Output of a DFT surrogate for known or invented materials

* SrCe₂O₅ (C2): ML-r2SCAN αel 16.9 Å³ per formula unit
* LiTe (C2/c): ML-r2SCAN αel 12.7 Å³ per formula unit
* MnHfSeO6 (P-31c): ML-HSE06 αel 12.5 Å³ per formula unit
* CuMoO₄ (P2₁/c): ML-r2SCAN αel 9.9 Å³ per formula unit